# A fitted model's guesses

Q: What does ML-r²SCAN with HSE06 band edges give for the In self-interstitial (In_i) in Mg24In7N23 (P4/mmm, tetragonal) (at the chemical potential limit most favorable to the defect) (remark: further charges may be stable)?
A: The formation energy with Fermi level in mid gap is 2.79 eV.

Q: What does ML-r²SCAN with HSE06 band edges give for an interstitial Ni atom (Ni_i) in ZrP2S6 (P4_2/m, tetragonal) (at the chemical potential limit most favorable to the defect) (remark: further charges may be stable)?
A: The formation energy with Fermi level in mid gap is 0.93 eV.

Q: What does ML-r²SCAN+rVV10 with HSE06 band edges give for Li replacing Hg (Li_Hg) in Cs2HgS (Fm-3m, cubic) (at the chemical potential limit most favorable to the defect) (remark: further charges may be stable)?
A: The formation energy with Fermi level in mid gap is 0.52 eV.

Task: estimate the ML model of the study of a defect (r²SCAN, against HSE06's band edges) result for Sm on Cu's site in Cu2GeTeS2 (Imm2) (remark: further charges may be stable).
Answer: defect's formation energy in mid-gap, under the growth that favours it 2.67 eV